Estimates for ideal, clean interfaces

film of ZnS(110) [F-43m] on BaSrTi2O6(110) [I4mm] [perovskite (100)] by ML-r²SCAN+rVV10 -> work of separation per unit area 0.6 J m-2
film of SrPd5(0001) [P6/mmm] on CuBSe2(103) [I-42d] by ML-r²SCAN+rVV10 (remark: this method failed a lab check: work of separation) -> work of separation per unit area 1.9 J m-2